This document contains no calculations or measurements, only machine-learned estimates of what each named method would give. Some random noise has been added.

For the work of separation (relaxed, with the impurity staying on whichever surface gives the lower energy) of Al(001) on C40-type TaSi2(11-21) with a sheet density of 6.1e14 B atoms per cm² between them (remark: not checked against measurements), ML-predicted r2SCAN yields about 2.2 J/m2.
For a single Hf interstitial at an interface site in the TaB/SiGe(110) stack (remark: an idealized interface), the interfacial dopant segregation energy at the ML-predicted r2SCAN level of theory is -2.42 eV.
For bixbyite-type Y2O3(110) coated with Ga(010), with H at an areal density of 11.4 nm^-2 at the boundary (remark: not checked against measurements), the ML-predicted r2SCAN relaxed separation work (lower of the values for leaving the impurity on the film or on the substrate) is 0.6 J/m².
In this work, the relaxed work of separation (cost per unit area of detaching the film, with the impurity on the more favourable face) for the In(101)/Al-ended V2AlC(0001) (211 MAX structure) boundary decorated with C at an areal density of 13.9 nm^-2 (remark: not checked against measurements) at the ML-predicted r2SCAN level is about 0.3 J/m².
For Rh(111) deposited over 4.2e14 N atoms per square centimetre on O-ended delafossite-type PdCoO2(0001) (remark: not checked against measurements), the ML-predicted r2SCAN work of separation after relaxation is 2.0 J/m2.
The predicted trapping energy (energy released when the neutral cluster binds one more neutral interstitial) for the O_i defect attached to the dopant-decorated vacancy C3V in Si (Fd-3m), using ML-predicted HSE06, is about 1.22 eV.
The ML-predicted r2SCAN result for the energy of segregation (dopant at the optimal interface site minus dopant in the semiconductor) of Si at a site normally held by Ge at the junction of amorphous AlLaO3 and Ge(001) (remark: an idealized interface; a learned potential made the glass) is -2.1 eV.
With exchange and correlation described by ML-predicted HSE06, the neutral-state binding energy for the Pd-on-Ge substitution paired with the La_Si substitutional defect at nearest-neighbour distance in SiGe, ordered as zinc blende (the real alloy is random) is 2.06 eV.
With the ML-predicted r2SCAN functional, the segregation energy (energy change on moving the dopant from inside the semiconductor to its most stable interface site) for substitutional P located at the Si(001)/TaSn2 (relaxed from COD 1527604) boundary (remark: an idealized interface) works out to -1.08 eV.
Here the relaxed interfacial work of separation for Cd(0001) in contact with TiO2-ended cubic perovskite-type BaTiO3(001) across an interface containing 3.2 O atoms per square nanometre (remark: not checked against measurements) is given by ML-predicted r2SCAN as 0.33 J/m2.
The interstitial-to-cluster binding energy that ML-predicted HSE06 assigns to the Ti interstitial trapped by the vacancy-centred SbV cluster in silicon (remark: all defects neutral) is 2.6 eV.
Using ML-predicted HSE06, we find that the attachment energy (one extra neutral interstitial joining a neutral cluster, positive if bound) for the complex formed when the Cu interstitial joins a monovacancy with three C substituted in its first shell in silicon is 3.30 eV.
Modelling the complex formed when an extra Zn atom between lattice sites joins a cluster of two In substituted next to a vacancy in Si with ML-predicted HSE06, one finds that the capture energy (drop in energy on adding one neutral interstitial to the neutral cluster) is 2.96 eV.
The ML-predicted HSE06 prediction for the neutral binding energy (referenced to the two isolated neutral defects, positive if pairing is favoured) of a pair of adjacent defects in Al2O3 (C2/m) comprising a single Mn atom replacing Al and a single Sc interstitial is 3.5 eV.
